Compound & Symmetry & Method & Electron effective mass [m_e] \\
\hline
Gd3LuSi4Te4O10 & P1 & ML-r2SCAN & 8 \\